Estimated by a model fitted to DFT

Task: estimate the ML-predicted r2SCAN+rVV10 result for tetragonal Ti3Ge(101)/tetragonal Nb5Te4(100).
Answer: work of separation W_sep 2.05 J/m2

Q: What does ML-predicted r2SCAN+rVV10 give for I4/mcm Mo5Si3(101) on C2/m TaSb2(10-1)?
A: The work of separation W_sep is 2.38 J/m2.

Task: estimate the ML-predicted r2SCAN+rVV10 result for cubic Laves phase MgCu2(111)/tetragonal Zr2Ni(101).
Answer: work of separation W_sep 3.41 J/m2

Q: What does ML-predicted r2SCAN+rVV10 give for δ-TaNi3(010)/tetragonal LaOF(100) (remark: this method failed a lab check: work of separation)?
A: The work of separation W_sep is 1.95 J/m2.

Q: What does ML-predicted r2SCAN+rVV10 give for hexagonal WB2(0001)/rhombohedral NaYS2(0001) (remark: this method failed a lab check: work of separation)?
A: The work of separation W_sep is 0.48 J/m2.

Task: estimate the ML-predicted r2SCAN+rVV10 result for hexagonal LaZn5(0001)/body-centered cubic Ta(111).
Answer: work of separation W_sep 3.65 J/m2

Q: What does ML-predicted r2SCAN+rVV10 give for trigonal CaZn2As2(0001)/trigonal MgO2H2(0001)?
A: The work of separation W_sep is 0.37 J/m2.

Q: What does ML-predicted r2SCAN+rVV10 give for C2/m SrBi2O4(100) on I-42d SiO2(100)?
A: The work of separation W_sep is 0.81 J/m2.

Task: estimate the ML-predicted r2SCAN+rVV10 result for P63/mmc NiSb(0001) on Pnma Ni2Si(101).
Answer: work of separation W_sep 3.65 J/m2

Task: estimate the ML-predicted r2SCAN+rVV10 result for cubic SrHg(100)/orthorhombic TiGe2(111).
Answer: work of separation W_sep 1.93 J/m2

Q: What does ML-predicted r2SCAN+rVV10 give for cubic RbI(110)/cubic Cu3VS4(110)?
A: The work of separation W_sep is 0.79 J/m2.

Task: estimate the ML-predicted r2SCAN+rVV10 result for face-centered cubic Pd(110)/orthorhombic BaCl2(001) (remark: this method failed a lab check: work of separation).
Answer: work of separation W_sep 0.9 J/m2